# Approximate values from a learned model for possibly hypothetical materials (not simulated directly)

crystal; theory; remark; work of separation [J/m²]
aluminum(001) coating on tugarinovite-type molybdenum dioxide (100); ML-r2SCAN+rVV10; this method failed a lab check; 1.92
Sr(111) on ZrC(001) (rock salt structure); ML-r2SCAN+rVV10; this method failed a lab check; 1.25
Pt(001) on Ti-ended Ti5Si3(0001) (Mn5Si3 structure); ML-r2SCAN+rVV10; this method failed a lab check; 5.41
Ba(110) on Ti-ended CaTiO3(010) (orthorhombic perovskite structure); ML-r2SCAN+rVV10; this method failed a lab check; 1.79